Estimates for ideal, clean interfaces

[ML-predicted r²SCAN+rVV10] trigonal SrMg2N2(10-11)/orthorhombic SnS(100): work of separation = 0.5 J/m²
[ML-predicted r²SCAN+rVV10] monoclinic SrGa4O7(100)/orthorhombic GaO2H(100): work of separation = 1.4 J/m²
[ML-predicted r²SCAN+rVV10] C15 YRh2(100)/bcc Na(100): work of separation = 1.4 J/m²
[ML-predicted r²SCAN+rVV10] Pa-3 PdAs2(111) on P63/mmc Zr(0001): work of separation = 3.7 J/m²
[ML-predicted r²SCAN+rVV10] face-centered cubic Ag(110)/monoclinic Cu2SiS3(010) (remark: this method failed a lab check: work of separation): work of separation = 1 J/m²
[ML-predicted r²SCAN+rVV10] trigonal PtSe2(0001)/rhombohedral RbLaSe2(11-20) (remark: this method failed a lab check: work of separation): work of separation = 0.4 J/m²
[ML-predicted r²SCAN+rVV10] orthorhombic TaNi3(100)/cubic YB12(111): work of separation = 5.9 J/m²
[ML-predicted r²SCAN+rVV10] orthorhombic SrNbO3(010)/tetragonal Ti2N(111): work of separation = 3.2 J/m²
[ML-predicted r²SCAN+rVV10] β-W(111)/cubic Sr3SnO(100): work of separation = 2.5 J/m²
[ML-predicted r²SCAN+rVV10] Fm-3m LuS(100) on P-43m Cu3VS4(100) (remark: this method failed a lab check: work of separation): work of separation = 1.4 J/m²
[ML-predicted r²SCAN+rVV10] Cc Cu2GeSe3(010) on Amm2 BaTiO3(100): work of separation = 0.6 J/m²
[ML-predicted r²SCAN+rVV10] orthorhombic TiSi(110)/cubic In2O3(110) (remark: this method failed a lab check: work of separation): work of separation = 2.2 J/m²
[ML-predicted r²SCAN+rVV10] fcc Pb(110)/orthorhombic MoO3(100) (remark: this method failed a lab check: work of separation): work of separation = 0.6 J/m²
[ML-predicted r²SCAN+rVV10] tetragonal Ti5Se4(110)/cubic LuMg(111): work of separation = 1.5 J/m²
[ML-predicted r²SCAN+rVV10] orthorhombic TlI(111)/orthorhombic Sr2Nb2O7(010): work of separation = 0.3 J/m²
[ML-predicted r²SCAN+rVV10] Fd-3m YNi2(110) on Cmcm HfSi2(010): work of separation = 4.1 J/m²